None of the values below was calculated or measured; each is a machine-learned estimate of what the named method would yield. Some random noise has been added.

In ML-HSE06, the neutral binding energy (referenced to the two isolated neutral defects, positive if pairing is favoured) associated with the nearest-neighbour pair of the Mg_Ga substitutional defect and Br substituting for N in GaN is 4.4 eV.
The ML-HSE06 data give the neutral-pair binding energy (positive when the pair is more stable than its separate neutral parts) for SiO2 (P3221) with an extra C atom between lattice sites sitting right next to substitutional C on the Si site as about 1.61 eV.
For a single C vacancy adjacent to Te substituting for C in SiC (F-43m), ML-HSE06 gives the pair dissociation energy (energy needed to split the neutral pair into isolated neutral defects) as 2.9 eV.
According to ML-HSE06, the defect binding energy (pair and separate parts all uncharged, positive means bound) for one Sb atom in place of a host O atom with Br at a site normally held by O as its nearest neighbour in TiO2 (I41/amd) equals about 2.3 eV.
Using ML-HSE06, we find that the neutral complex binding energy for the first-neighbour pair formed by Ti at a site normally held by Be and one C atom in an interstitial position in BeO is 3.9 eV.
What does ML-HSE06 give for the neutral-state binding energy of the Li_Ti substitutional defect next to As occupying one O site in rutile TiO2? 4.9 eV.
